According to ML-r2SCAN meta-GGA, Sr3Ta4O12F2 (space group R-3m) has a mean acoustic wave velocity of 4.07 km s⁻¹.
At the ML-r2SCAN meta-GGA level, AgIrF6 (space group P-1) shows a molecular-field ordering temperature of 61 K.
According to ML-r2SCAN meta-GGA, YBi2O4I (space group P4/mmm) has a hole density-of-states effective mass of 2.91 m_e.
According to ML-r2SCAN meta-GGA, Na2CaPbO4 (space group P2/m) has a hole density-of-states effective mass of 6.0 m_e.
According to ML-r2SCAN meta-GGA, CaRhZnGa2 (space group Imm2) has a ħω_p (intraband, unscreened) of 5.17 eV.
According to ML-r2SCAN meta-GGA, Y2(SiN2)3 (space group C2/m) has a band center of the strongest IR absorption of 853 cm-1.
According to ML-r2SCAN meta-GGA, GdCr2Sb2 (space group I4/mmm) has a volume scaling exponent of the magnetic moment of 0.34.
According to ML-r2SCAN meta-GGA, YGaO3 (space group Pnma) has an estimated bandgap volume deformation potential αV of -11.00 eV.
According to ML-r2SCAN meta-GGA, AuNiTeZn (space group Immm) has an Im ε_inter at ħω = 0.75 eV of 23.1.
According to ML-r2SCAN meta-GGA, LiV2Mn6Ru16Al6Hf (space group Fm-3m) has an absolute spin polarisation at the Fermi level of 0.0 %.
According to ML-r2SCAN meta-GGA, Rb2BeSe2 (space group Ibam) has a universal anisotropy index A^U of 1.92.
According to ML-r2SCAN meta-GGA, Zr4RuH2 (space group Cmcm) has a ρλ along the worst axis of 23.6 ×10⁻¹⁶ Ω m².
According to ML-r2SCAN meta-GGA, Ba2IrPd3Ge4 (space group P-4m2) has a minimum unscreened plasma energy over polarizations of 2.10 eV.
At the ML-r2SCAN meta-GGA level, CoMoN2 (10-10) (space group P63/mmc) (from the bulk band edges) shows an electron affinity (EA) of 4.26 eV.
According to ML-r2SCAN meta-GGA, La2TiZn4Ga3Ir2 (space group Cmmm) has a Fermi-surface rms average of vF of 3.63 ×10⁵ m/s.
At the ML-r2SCAN meta-GGA level, Ti2Cu4Si5Pd4 (space group P-43m) shows a universal anisotropy index A^U of 0.45.